Estimates from a network trained on simulations for materials that may not exist (not first-principles results)

When IrY2 [Pnma] is calculated with ML-r2SCAN, the free-carrier plasma frequency is 2.7 eV.

We ran ML-r2SCAN on Fe3La6Mn12Pt7Si6 [R-3m] and found that its free-carrier plasma frequency is 1.4 eV.